Surrogate-model predictions

estimated r2SCAN+rVV10 predicts that a film of cubic KMgF3 (100) on hexagonal PbI2 (0001) [4H polytype] has a work per unit area to separate the interface into two free surfaces of 0.19 J/m^2.

estimated r2SCAN+rVV10 gives Fm-3m Pt(111) on P4/mbm Nb3Si2(100) a work per unit area to separate the interface into two free surfaces of 4.95 J/m^2.

estimated r2SCAN+rVV10 gives a film of bct In (001) on cubic ZrB12 (100) a work per unit area to separate the interface into two free surfaces of 2.02 J/m^2.

estimated r2SCAN+rVV10 gives CuAu(101) on BN(110) (zinc blende structure) (remark: this method failed its lab check) a reversible work per unit area to separate the interface into two free surfaces of 1.01 J/m^2.

estimated r2SCAN+rVV10 gives a film of HfO2 (010) [Pbca] on corundum-type Cr2O3 (01-12) a work per unit area to separate the interface into two free surfaces of 3.08 J/m^2.

estimated r2SCAN+rVV10 predicts that a film of Ag (111) on zircon-type YPO4 (100) (remark: this method failed a lab check: a work of adhesion's change between two substrates) has a reversible work per unit area to separate the interface into two free surfaces of 0.66 J/m^2.

estimated r2SCAN+rVV10 predicts that a film of orthorhombic RuB2 (100) on face-centered cubic Rh (111) has a work per unit area to separate the interface into two free surfaces of 4.62 J/m^2.

estimated r2SCAN+rVV10 gives I4/mmm WSi2(101) on P-3m1 TiSe2(0001) a work per unit area to separate the interface into two free surfaces of 0.7 J/m^2.